These calculated values have been blurred a little, so none is exact

At the approximate r2SCAN level, Cl on interstitial sites with charge +1 in TiO2 (I41/amd) (anatase) shows a rate-limiting migration barrier (within the (0 0 1) plane) of 1.4 eV.
At the approximate HSE06 level, the La_Zr substitutional defect paired with Y at a site normally held by Zr at nearest-neighbour distance in monoclinic ZrO2 (remark: the host may rearrange around La_Zr–Y_Zr(+1)) shows a position of the +1/0 level above the VBM of 0.84 eV.
At the approximate r2SCAN level, P substituting As and migrating via a As vacancy in charge state +1 in GaAs (F-43m) (zinc-blende) shows a migration barrier (in all three dimensions) of 2.66 eV.
According to approximate HSE06, the Si_Hf-Ta_Hf pair in Hf0.5Zr0.5O2 in hafnia's polar orthorhombic form, with Hf and Zr in alternate (001) planes has a binding energy of the neutral pair of 0.06 eV.
At the approximate HSE06 level, a Hf vacancy in monoclinic HfO2 (remark: the host may rearrange around v_Hf(-1); v_Hf(-4) may not be converged) shows a transition level above valence band (-1/-4) of 2.29 eV.
According to approximate HSE06, the nearest-neighbour pair of the Mg-on-Si substitution and Mg on the Si sublattice in low quartz (SiO2) (remark: Mg_Si–Mg_Si can rearrange into a lower defect) has a -1/-2 charge-state transition energy above the VBM of 4.41 eV.
According to approximate HSE06, La substituting for Al directly beside a vacant O site in α-Al2O3 has a binding energy (positive if they attract) (La_Al(0) + v_O(+2) → La_Al–v_O(+2)) of 2.77 eV.
According to approximate HSE06, La on Ca's site next to La on Ca's site in fluorite CaF2 (remark: the host may rearrange around La_Ca–La_Ca(-2); the host may rearrange around La_Ca(-1)) has a pair binding energy at total charge -2 of 0.63 eV.
According to approximate HSE06, a vacancy of Si next to interstitial H in silicon has a transition level below conduction band (0/-1) of 0.18 eV.
At the approximate HSE06 level, La in place of one Hf atom next to a H interstitial in hafnon (HfSiO4) shows a ε(+1/0) above the valence band maximum of -0.05 eV.
At the approximate HSE06 level, interstitial B atoms in charge state +3 in SnO2 (rutile) shows a migration barrier (along [0 0 1]) of 1.55 eV.
At the approximate HSE06 level, a nearest-neighbor pair of a silicon atom occupying an yttrium site and silicon in place of one yttrium atom in bixbyite Y2O3 shows a transition level above valence band (+3/+2) of 1.07 eV.
According to approximate HSE06, the Mg_Zn-Na_Zn complex in wurtzite ZnO (remark: a level of Na_Zn may be missing) has a complex binding energy, Mg_Zn(0) + Na_Zn(-1) → Mg_Zn–Na_Zn(-1) of 0.37 eV.
According to approximate r2SCAN, Zn on Nb moving with a neighbouring V_Nb in Nb (bcc) has a migration energy (in all three dimensions) of 0.48 eV.
According to approximate HSE06, the V_Ga-H_i pair in wurtzite GaN has a binding energy of the -2 complex of 4.65 eV.
According to approximate HSE06, Zr interstitial [+4] in rhombohedral YOF (remark: In r2SCAN the search met a form with two or more host atoms on other elements' sites, 3.4 eV under the path's top; The lowest form's or the saddle's largest moves, in the smaller cell and then in HSE06, add up to over 0.8 Å, so HSE06's value is less sure) has an energy barrier for diffusion (excluding formation) (within the (0 0 1) plane) of 4.01 eV.